Machine-learning estimates, not calculations

Calculations on orthorhombic RuSb2 (110)/trigonal Tm2O2S (0001) with ML-predicted r2SCAN+rVV10 yield a work of separation of 0.7 J/m².
Calculations on Fm-3m BaSe(100) on I-42d CaGeN2(001) with ML-predicted r2SCAN+rVV10 yield a work of separation of 0.8 J/m².
With ML-predicted r2SCAN+rVV10, we obtain for Pm-3m TmAu(110) on Imm2 Cu2GeTe3(101) a work of separation of 1.8 J/m².
With ML-predicted r2SCAN+rVV10, we obtain for orthorhombic Cu3Al (100)/rhombohedral RbHoSe2 (10-11) (remark: this method failed a lab check: work of separation) a work of separation of 0.7 J/m².
Calculations on Pm-3m SrTiO3(110) on F-43m ErAuSn(110) with ML-predicted r2SCAN+rVV10 yield a work of separation of 1.7 J/m².
Calculations on tetragonal CuAu (001)/orthorhombic Nb5B6 (010) with ML-predicted r2SCAN+rVV10 yield a work of separation of 4.2 J/m².
Calculations on hexagonal YCu5 (11-21)/hexagonal MoP (10-11) with ML-predicted r2SCAN+rVV10 yield a work of separation of 3.4 J/m².
Calculations on tetragonal PbClF (001)/cubic YNiBi (100) with ML-predicted r2SCAN+rVV10 yield a work of separation of 0.7 J/m².
Calculations on orthorhombic ScGe2 (021)/orthorhombic LaScO3 (100) with ML-predicted r2SCAN+rVV10 (remark: this method failed a lab check: work of separation) yield a work of separation of 1.1 J/m².
Calculations on trigonal ZrTe2 (0001)/tetragonal Ta5Si3 (110) with ML-predicted r2SCAN+rVV10 yield a work of separation of 1.8 J/m².
With ML-predicted r2SCAN+rVV10, we obtain for monoclinic CuAl (001)/trigonal SrZn2P2 (0001) (remark: this method failed a lab check: work of separation) a work of separation of 1.6 J/m².
With ML-predicted r2SCAN+rVV10, we obtain for Pm-3m Mg3NF3(100) on P42/nmc ZrO2(001) a work of separation of 1.1 J/m².
Calculations on tetragonal WSi2 (110)/cubic CdTe (111)B with ML-predicted r2SCAN+rVV10 (remark: this method failed a lab check: work of separation) yield a work of separation of 1.5 J/m².
With ML-predicted r2SCAN+rVV10, we obtain for hexagonal Nd (0001)/orthorhombic Cu3Sn (021) a work of separation of 2.4 J/m².
With ML-predicted r2SCAN+rVV10, we obtain for orthorhombic HfSi2 (021)/tetragonal Nb5Si3 (100) a work of separation of 3.4 J/m².
With ML-predicted r2SCAN+rVV10, we obtain for I41/amd MoB(001) on Pnma CoB(001) a work of separation of 4.8 J/m².
With ML-predicted r2SCAN+rVV10, we obtain for orthorhombic Ag3Sn (100)/tetragonal Hf3Te2 (001) a work of separation of 0.6 J/m².
With ML-predicted r2SCAN+rVV10, we obtain for the CoAl (110)–B-terminated Ta2B (001) interface (remark: this method has passed no lab check, and failed one on pairs that react) a work of separation of 4.2 J/m².
Calculations on the Ca (111)–YAlO3 (010) interface with ML-predicted r2SCAN+rVV10 (remark: this method failed a lab check: a work of adhesion's change between two substrates) yield a work of separation of 2.7 J/m².
Calculations on trigonal SiO2 (10-10)/rhombohedral CaSnO3 (0001) with ML-predicted r2SCAN+rVV10 yield a work of separation of 2.8 J/m².
Calculations on orthorhombic ZrPtGe (001)/tetragonal ZrH2 (101) with ML-predicted r2SCAN+rVV10 yield a work of separation of 2.5 J/m².
With ML-predicted r2SCAN+rVV10, we obtain for tetragonal Nb3Si2 (110)/rhombohedral MoB2 (01-12) a work of separation of 4.1 J/m².
Calculations on W (100) [Im-3m]/orthorhombic Cu2GeTe3 (010) with ML-predicted r2SCAN+rVV10 yield a work of separation of 2.8 J/m².
With ML-predicted r2SCAN+rVV10, we obtain for orthorhombic SrSn (010)/tetragonal CuInS2 (101) (remark: this method failed a lab check: work of separation) a work of separation of 1.1 J/m².
With ML-predicted r2SCAN+rVV10, we obtain for cubic YSb (100)/rhombohedral Ca2AsI (10-14) (remark: this method failed a lab check: work of separation) a work of separation of 1.1 J/m².
With ML-predicted r2SCAN+rVV10, we obtain for orthorhombic Mg2SiO4 (100)/orthorhombic SrCaSi (100) a work of separation of 1.3 J/m².
With ML-predicted r2SCAN+rVV10, we obtain for cubic HoMg (100)/rhombohedral Ni3Se2 (10-11) a work of separation of 2.9 J/m².
With ML-predicted r2SCAN+rVV10, we obtain for I-42m Cu2CdSnTe4(001) on P4/nmm WO3(001) a work of separation of 0.3 J/m².
With ML-predicted r2SCAN+rVV10, we obtain for Fd-3m ZrW2(100) on R-3c LaAlO3(01-12) (remark: this method failed a lab check: work of separation) a work of separation of 2.8 J/m².
With ML-predicted r2SCAN+rVV10, we obtain for orthorhombic Ni2Ge (101)/orthorhombic PtSi (100) a work of separation of 3.2 J/m².
Calculations on cubic LuPd (110)/tetragonal TaAs (001) with ML-predicted r2SCAN+rVV10 yield a work of separation of 3.3 J/m².
With ML-predicted r2SCAN+rVV10, we obtain for tetragonal ZnGeP2 (110)/orthorhombic YF3 (010) a work of separation of 0.3 J/m².